Estimates for ideal, clean interfaces

| formula | theory | remark | work of separation [J/m²] |
|---|---|---|---|
| Pnma NiSi(001) on P6/mmm YCu5(0001) | ML-r²SCAN+rVV10 | - | 3.2 |
| Pnma BaCl2(100) on F-43m ZnTe(110) | ML-r²SCAN+rVV10 | - | 0.36 |
| Ca₂Nb₂O₇(110) (Fd-3m) covered by RbTmO₂(10-14) (R-3m) | ML-r²SCAN+rVV10 | - | 0.97 |
| Na₃OCl(100) (Pm-3m) covered by TiSb₂(101) (I4/mcm) | ML-r²SCAN+rVV10 | this method failed a lab check: work of separation | 1.38 |
| Mo(100) (Im-3m) covered by Nb₄N₅(001) (I4/m) | ML-r²SCAN+rVV10 | - | 4.04 |
| C2 Ni5Ge3(100) on Cmcm BaZnOS(110) | ML-r²SCAN+rVV10 | this method failed a lab check: work of separation | 1.83 |
| Pm-3m LiTl(110) on Pnnm CaCl2(100) | ML-r²SCAN+rVV10 | this method failed a lab check: work of separation | 0.34 |
| PtCoO₂(11-20) (R-3m) covered by VP(10-10) (P6₃/mmc) | ML-r²SCAN+rVV10 | - | 2.7 |
| Ta₂N(10-10) (P-31m) covered by LuPd(110) (Pm-3m) | ML-r²SCAN+rVV10 | - | 3 |
| CoSi₂(110) (Fm-3m) covered by W₂B(001) (I4/mcm) | ML-r²SCAN+rVV10 | - | 5.09 |
| ScGe(001) (Cmcm) covered by Ba₃SnO(110) (Pm-3m) | ML-r²SCAN+rVV10 | - | 0.81 |
| SnF₄(001) (I4/mmm) covered by YSb(100) (Fm-3m) | ML-r²SCAN+rVV10 | this method failed a lab check: work of separation | 0.92 |
| Cmcm MgTi2O5(001) on Pn-3m Ag2O(100) | ML-r²SCAN+rVV10 | - | 1.59 |
| P63/m Nb3S4(11-20) on Pnnm RuSb2(010) | ML-r²SCAN+rVV10 | this method failed a lab check: work of separation | 0.86 |
| W(110)/PdSi(011) (MnP structure) | ML-r²SCAN+rVV10 | this method has passed no lab check, and failed one on pairs that react | 3.83 |
| SrMg₂As₂(0001) (P-3m1) covered by As₂SO₆(001) (P2₁2₁2) | ML-r²SCAN+rVV10 | - | 0.65 |